# Surrogate-model predictions for known or invented materials

Compound & Space group & Functional & Result \\
\hline
triclinic Y4BiTa11O36 & P-1, triclinic & ML-r²SCAN & ΔHf -3.17 eV atom⁻¹ \\
tetragonal Si4P5O6 & I4/mmm, tetragonal & ML-r2SCAN+rVV10 & bulk modulus K 55 GPa \\